According to ML-HSE06 hybrid DFT, a (201)-oriented surface of Al4Na3KGe4O16 (space group P21) (from the bulk band edges) has an ionization energy of 8.03 eV.
At the ML-r2SCAN meta-GGA level, a (40-1)-oriented surface of Rb4As2S5 (space group Cm) (from the bulk band edges) shows an ionization energy of 4.27 eV.